Surrogate-model predictions

| Compound | Functional | Interface separation energy [J/m2] |
|---|---|---|
| ThRh3(100) on scandium digermanide (010) | ML-predicted r2SCAN+rVV10 | 4.4 |